Neither calculated nor measured, every value below is a machine-learned model's estimate of what the named method would find. Some random noise has been added.

Property: pair binding energy (positive = bound) for neutral pair from neutral constituents; system: the Au_In–Zr_i complex in bixbyite In2O3; estimated HSE06 value: 4.7 eV.
For a single As atom replacing Si located at the Si (110)/HfGe boundary (remark: an idealized interface), we find the estimated r²SCAN segregation energy (final minus initial energy as the dopant leaves the semiconductor interior for the best interface site) to be -0.88 eV.
Note on the TiAl (101)-on-ZrO2-ended cubic perovskite-structured BaZrO3 (001) interface carrying 9.7e14 atoms/cm² of H (remark: this method failed a lab check: a work of adhesion's change between two substrates): separation energy per unit area (after relaxation, impurity kept on the side that minimizes the energy) with estimated r2SCAN+rVV10 is about 1.11 J m⁻².
For Ga (010) on bixbyite-structured Y2O3 (110) with an amount of C equivalent to 0.88 ML where the two meet (remark: this method failed a lab check: a work of adhesion's change between two substrates), estimated r2SCAN+rVV10 gives the impurity-modified work of separation as 1.1 J m⁻².
Here the binding energy (positive if they attract) (between neutral defects) for Bi on Cd's site next to interstitial Co in zinc-blende CdTe (F-43m) is given by estimated HSE06 as 1.6 eV.
For the Pb (001)/MnP-structured NiSi (111) stack with H at 2.6 atoms per nm² between the layers (remark: this method has passed no lab check, and failed one on pairs that react), estimated r2SCAN+rVV10 gives the relaxed separation energy per unit area as about 1.4 J m⁻².
The segregation energy (dopant energy at the best interface site minus that inside the semiconductor) that estimated r²SCAN assigns to the Sn-on-Si substitution located at the SiGe (100)/MnSi (FeSi type) boundary (remark: an idealized interface) is 0.0 eV.
In the case of a bromine–tungsten defect pair (Br_{Si}–W_{Si}) in zinc blende Si0.5Ge0.5 (chemically ordered alloy), the Eb for neutral defects (> 0 is attractive) from estimated HSE06 is 1.60 eV.
Estimated HSE06 | a pair made of a substitutional aluminum impurity and a substitutional copper impurity in diamond-cubic Ge | binding energy (positive if they attract) (between neutral defects) | 0.0 eV
As for the interface between Ni (111) and Hf-ended orthorhombic perovskite-structured SrHfO3 (010) containing an amount of Si equivalent to 0.60 ML (remark: this method failed a lab check: a work of adhesion's change between two substrates), the relaxed work of separation (cost per unit area of detaching the film, with the impurity on the more favourable face) with estimated r2SCAN+rVV10 comes out at 1.3 J m⁻².
